Approximate values from a learned model for real and hypothetical materials.

Crystal; Space group; Method; Remark; Result
tetragonal CMoSi4; P4/mmm, No. 123; ML-r²SCAN, quasi-harmonic to first order; -; average linear CTE at 300 K (r2SCAN) 5.7 10⁻⁶/K
amorphous Al0.54La0.46O0.7N0.53; -; ML-r²SCAN+rVV10; a learned potential made the glass; mass density ρ_m 4.95 g/cm3